Surrogate-model predictions

| compound | theory | remark | work of separation (WoS) [J/m²] |
|---|---|---|---|
| cubic Ag(111)/tetragonal KAlF<sub>4</sub>(102) | ML-estimated r2SCAN+rVV10 | this method failed a lab check: work of separation | 0.25 |
| Pnnm PtGe2(010) on Pnma CaH2(001) | ML-estimated r2SCAN+rVV10 | this method failed a lab check: work of separation | 1.07 |
| monoclinic NbAs<sub>2</sub>(001)/orthorhombic GdAlO<sub>3</sub>(110) | ML-estimated r2SCAN+rVV10 | this method failed a lab check: work of separation | 1.68 |
| tetragonal OsAl<sub>2</sub>(001)/rhombohedral CsICl<sub>2</sub>(01-12) | ML-estimated r2SCAN+rVV10 | - | 1.55 |